- KAl6In3O14 [P21/c]: ML-r2SCAN+U modulus of rigidity (G) 62 GPa